Task: estimate the ML-r²SCAN+rVV10 result for Rb4AgAuSb2 (C2/m).
Answer: ΔHf -0.5 eV per atom

Task: estimate the ML-HSE06 + SOC result for the junction between Al0.875In0.125N and ZnO, (10−10) orientation, at the in-plane lattice constant of ZnO (remark: this method failed a lab check).
Answer: conduction band offset of ZnO with respect to In0.125Al0.875N -0.9 eV

Q: What does ML-r²SCAN with HSE06 band edges give for Au2Ga deposited on GaN(000-1) (remark: this method failed a lab check)?
A: The barrier height ΦBn is 1.3 eV.

Task: estimate the ML-r2SCAN meta-GGA result for LiMnPu2O8 (Cmmm, orthorhombic).
Answer: ΔHf -2.6 eV per atom

Task: estimate the ML-r2SCAN meta-GGA result for a (10-11)-oriented Ti6ON2 surface (P-31m, trigonal).
Answer: S adsorption energy (r2SCAN) -3.9 eV

Task: estimate the ML-r²SCAN+rVV10 result for CsCdUBr6 (C2/m, monoclinic).
Answer: estimated energy gap 1.1 eV

Q: What does ML-r2SCAN meta-GGA give for La3Gd5O12 (P-43m)?
A: The bulk modulus K is 126 GPa.

Q: What does ML-r²SCAN+rVV10 give for amorphous Si–Al–Ba–O–N (21.9 at.% Si, 11.7 at.% Al, 4.2 at.% Ba, 55.3 at.% O and 6.8 at.% N) (remark: a learned potential made the glass)?
A: The formation energy relative to the pure elements is -2.9 eV per atom.